{"formula": "In0.1875Al0.4375Ga0.375As0.375Sb0.625–CdSe heterointerface (substrate: GaSb(110))", "xc": "ML-HSE06+SOC", "remark": "this method failed a lab check", "valence band step from the second layer to the first layer [eV]": 1.19}
{"formula": "AlAs–In0.25Al0.4375Ga0.3125As0.25P0.3125Sb0.4375 heterointerface (substrate: GaAs(110))", "xc": "ML-HSE06+SOC", "remark": "this method failed a lab check", "valence band step from the second layer to the first layer [eV]": -0.97}
{"formula": "InAs0.4375P0.5625–In0.25Ga0.75As0.75Sb0.25 heterointerface (substrate: GaAs(110))", "xc": "ML-HSE06+SOC", "remark": "this method failed a lab check", "valence band step from the second layer to the first layer [eV]": -0.43}
{"formula": "Al0.3125Ga0.6875As–Si0.09375Ge0.90625 heterointerface (substrate: In0.5625Ga0.4375P(001))", "xc": "ML-HSE06+SOC", "remark": "this method failed a lab check", "valence band step from the second layer to the first layer [eV]": -0.70}
{"formula": "In0.875Al0.125As–In0.6875Ga0.3125As heterointerface (substrate: In0.125Al0.875Sb(001))", "xc": "ML-HSE06+SOC", "remark": "this method failed a lab check", "valence band step from the second layer to the first layer [eV]": -0.14}
{"formula": "InAs–Al0.1875Ga0.8125Sb heterointerface (substrate: InP(001))", "xc": "ML-HSE06+SOC", "remark": "this method failed a lab check", "valence band step from the second layer to the first layer [eV]": -0.63}
{"formula": "In0.3125Al0.6875As0.375Sb0.625–GaAs heterointerface (substrate: InAs0.625Sb0.375(001))", "xc": "ML-HSE06+SOC", "remark": "this method failed a lab check", "valence band step from the second layer to the first layer [eV]": -0.26}
{"formula": "GaAs0.625Sb0.375–In0.25Al0.75As0.25Sb0.75 heterointerface (substrate: InSb(001))", "xc": "ML-HSE06+SOC", "remark": "this method failed a lab check", "valence band step from the second layer to the first layer [eV]": 0.39}
{"formula": "InAs/In0.375Al0.625As0.1875Sb0.8125 on In0.1875Ga0.8125Sb(001)", "xc": "ML-HSE06+SOC", "remark": "this method failed a lab check", "valence band step from the second layer to the first layer [eV]": -0.21}
{"formula": "In0.3125Ga0.6875As0.375Sb0.625–InAs heterointerface (substrate: GaSb(001))", "xc": "ML-HSE06+SOC", "remark": "this method failed a lab check", "valence band step from the second layer to the first layer [eV]": 0.44}
{"formula": "CdS/Hg0.25Zn0.5Cd0.25Se on InP(001)", "xc": "ML-HSE06+SOC", "remark": "this method failed a lab check", "valence band step from the second layer to the first layer [eV]": -0.71}
{"formula": "In0.6875Al0.3125P–Hg0.0625Zn0.9375Se heterointerface (substrate: GaAs(110))", "xc": "ML-HSE06+SOC", "remark": "this method failed a lab check", "valence band step from the second layer to the first layer [eV]": 0.32}
{"formula": "Al0.5625Ga0.4375As0.125P0.875–In0.0625Ga0.9375As0.3125P0.6875 heterointerface (substrate: GaP(001))", "xc": "ML-HSE06+SOC", "remark": "this method failed a lab check", "valence band step from the second layer to the first layer [eV]": -0.52}
{"formula": "Hg0.3125Mg0.6875S–GaP0.6875Sb0.3125 heterointerface (substrate: AlAs(001))", "xc": "ML-HSE06+SOC", "remark": "this method failed a lab check", "valence band step from the second layer to the first layer [eV]": -1.75}
{"formula": "ZnTe/Hg0.4375Cd0.5625S0.6875Te0.3125 on In0.125Al0.875As(110)", "xc": "ML-HSE06+SOC", "remark": "this method failed a lab check", "valence band step from the second layer to the first layer [eV]": 0.41}
{"formula": "ZnSe–In0.125Ga0.875As0.8125P0.1875 heterointerface (substrate: Zn0.875Cd0.125Se(001))", "xc": "ML-HSE06+SOC", "remark": "this method failed a lab check", "valence band step from the second layer to the first layer [eV]": -0.84}